Estimates for ideal, clean interfaces

According to ML-r²SCAN+rVV10, Fm-3m CoSi2(110) on Fm-3m ZrO2(110) (remark: this method failed a lab check: work of separation) has a separation work of 1.75 J/m². According to ML-r²SCAN+rVV10, Pt2Ge(10-10) on top of Cr2AlC(0001) has a separation work of 4.54 J/m². At the ML-r²SCAN+rVV10 level, β-W(110) on top of BaMoO3(111) shows a separation work of 3.62 J/m². According to ML-r²SCAN+rVV10, P63/mmc PdTe(10-10) on Fm-3m GeTe(110) (remark: this method failed a lab check: work of separation) has a separation work of 0.83 J/m². According to ML-r²SCAN+rVV10, the Co2Si-type Ni2Si(210)–Al(001) interface (remark: this method has passed no lab check, and failed one on pairs that react) has an ideal work of separation (W_sep) of 3.18 J/m². At the ML-r²SCAN+rVV10 level, HfN(100) on top of YPtSb(100) (remark: this method failed a lab check: work of separation) shows a separation work of 1.83 J/m². According to ML-r²SCAN+rVV10, KNdTe2(10-14) on top of TlI(001) has a separation work of 0.44 J/m². According to ML-r²SCAN+rVV10, ZrNi3(10-10) on top of TaN(11-20) [P-6m2] has a separation work of 4.57 J/m².